ML-r2SCAN predicts that Ba$_3$Dy$_2$AlGa$_3$O$_{12}$ (space group P1) has a static relative permittivity of 15.
ML-r2SCAN+rVV10 gives double-layer TiTe$_4$I (remark: this method failed a lab check) a separation work of 0.29 J/m².
ML-HSE06 gives N on O's site in BaBiSbO6 (space group P-31c) (remark: further charges may be stable) a (0/+1) charge transition level above the VBM of 2.0 eV.
ML-DD-RSH-CAM predicts that a magnesium-on-lithium substitution in LiCuCdGeSe$_4$ (space group I$\bar{4}$) (remark: further charges may be stable) has a (0/+1) charge transition level above the VBM of 2.0 eV.